Machine-learning estimates, not calculations

hexagonal nickel antimonide (10-10)/tetragonal molybdenum monoboride (001)
functional: ML-r2SCAN+rVV10
interfacial work of separation: 1.62 J m⁻²

osmium dioxide (101)–chromium(110) interface
functional: ML-r2SCAN+rVV10
remark: this method has passed no lab check, and failed one on pairs that react
interfacial work of separation: 4.66 J m⁻²

tetragonal Ba3In2O6(001)/hexagonal SrAgP(10-10)
functional: ML-r2SCAN+rVV10
interfacial work of separation: 0.84 J m⁻²

cubic AuZn(100)/tetragonal molybdenum disilicide (001)
functional: ML-r2SCAN+rVV10
interfacial work of separation: 3.01 J m⁻²